Estimates, from a fitted model

Columns: ML-estimated volume per atom [Å³ per atom]; ML-estimated Young's modulus [GPa]; ML-estimated melting point T_m [K]; ML-estimated heat of formation [eV/atom]; ML-estimated thermal expansion coefficient [10⁻⁶/K]
P-1 K0.5Na0.5ZnP2H5C2O6 = 10.86, 40.5, 757, -1.44, 22
BaDyCr2O5 = 12.63, 200, 2095, -2.92, 10
MnInPd (#216) = 17.54, 85, 1272, -0.42, 16
ZrAuCu2 = 15.33, 152, 1425, -0.37, 12
DyCoN2 = 12.22, 218, 1886, -0.99, 8
Cs2KCoC6N6 (#14) = 21.1, 21.9, 648, -0.20, 22
PdBr3H9C4 = 13.04, 13.5, 343, -0.16, 30
BaLa4Bi2O10 = 17.32, 102, 1803, -2.90, 12
Si6H6BrNO (#4) = 16.28, 27.1, 610, -0.35, 19
Na4CaTeO6 = 12.47, 110, 1595, -2.06, 21
lithium barium phosphate = 13.49, 83, 1539, -3.07, 16
GaH3NCl3 (#61) = 17.57, 17.7, 417, -0.93, 27
TeC3S2F14 = 15.35, 12.4, 289, -1.53, 32
Ni3Cu2 = 11.22, 186, 1364, -0.02, 14
Zr3TlAgSe8 = 25.2, 55, 1386, -1.18, 12
AgIn0.5B0.5Se2 = 23.1, 43.6, 1030, -0.31, 6.7
SrCu2Si2O7 = 12.58, 104, 1672, -2.47, 7.4
CrFe2Ge = 11.76, 240, 1579, -0.08, 12
Eu3Al8 = 21.8, 99, 1387, -0.36, 17
Ga7Br5 = 27.0, 28.0, 522, -0.63, 27
LaO0.2F0.8BiSe2 = 24.7, 67, 1359, -1.95, 16
Cd0.16Pb0.84F2 = 16.28, 59, 1006, -2.35, 24
Cl2CoH4N2Na6O = 15.69, 32.9, 781, -1.01, 25
BaPdI3.94Br0.06O12 = 16.58, 38.4, 783, -0.76, 24